Estimates for ideal, clean interfaces

With ML-predicted r2SCAN+rVV10, we obtain for a TaC(100) [Fm-3m]/V2C(111) [Pbcn] junction a work of separation of 3.37 J/m2.

Calculations on a W(100) [Im-3m]/AgCu2PS4(010) [Pmn2_1] junction with ML-predicted r2SCAN+rVV10 (remark: this method failed a lab check: work of separation) yield a work of separation of 3.19 J/m2.